| Formula | Symmetry | Case | Method | Remark | Result |
|---|---|---|---|---|---|
| SrLaInS4 | #62 | (102) facet, from the bulk band edges | ML-DFT-r2SCAN | - | ionization potential 5.90 eV |
| SiGe (53.125% Ge)/Si interface, pseudomorphic on Si0.75Ge0.25(110) | - | - | ML-HSE06 + spin-orbit coupling | this method failed a lab check | band offset VBM(Si0.46875Ge0.53125) − VBM(Si) 0.45 eV |